Machine-learning estimates, not calculations

Calculations on diniobium carbide (100) on trigonal silica(10-10) with ML-r2SCAN+rVV10 (remark: this method failed a lab check: work of separation) yield a work of separation W_sep of 3.18 J/m2.
Calculations on palladium diselenide (001) on lead sulfide (100) with ML-r2SCAN+rVV10 yield a work of separation W_sep of 0.45 J/m2.